Estimates from a network trained on simulations for materials that may not exist (not calculations)

[ML-r2SCAN+rVV10] Sb16Se3 [R-3m]: absorptive part of the interband relative permittivity at 5 eV = 4.07
[ML-DFT (r2SCAN)] yttrium tin sulfide (YSn4S4) [P63/m, no. 176]: worst-axis ρ0λ = 205 ×10⁻¹⁶ Ω m²
[ML-r2SCAN+rVV10] Pu2Fe2I [P63/mmc]: average sound speed v_avg = 1.73 km s⁻¹
[ML-DFT (r2SCAN)] intermetallic AgZn4Ga [F-43m, no. 216]: absorptive part of the interband relative permittivity at 1.25 eV = 72